ZrNb5Mo6 [Immm]
functional: ML-r2SCAN
interband ε2 (1 eV): 31

tetragonal Y5SnBi4 [I4/m]
functional: ML-r²SCAN+rVV10
interband ε2 (1 eV): 16

tetragonal La2PaRh2 [P4/mbm]
functional: ML-r2SCAN
interband ε2 (1 eV): 45

orthorhombic Mg2Pd5Sb [Pbam]
functional: ML-r2SCAN
interband ε2 (1 eV): 42